# Values estimated by a neural network for known or invented materials (not first-principles results)

Compound; Space group; Case; Functional; Remark; Result
CsZnIn2P3; Ama2; Al on Zn's site, in the growth that favours it most; ML-r2SCAN+rVV10 with HSE06 band edges; further charges may be stable; midgap formation energy 0.12 eV
monoclinic Ca₃VSc₈O₁₆; Pm, No. 6; -; ML-DFT (r2SCAN); -; estimated band gap Eg 0.95 eV
monoclinic ordered Hg₀.₅Zn₀.₅Se₀.₅S₀.₅; P2/c, No. 13; -; ML-HSEsol; -; high-frequency relative permittivity 6.73
triclinic RbH₂I₃O₉; P1, No. 1; -; ML-DFT (r2SCAN); -; static dielectric constant ε0 9.8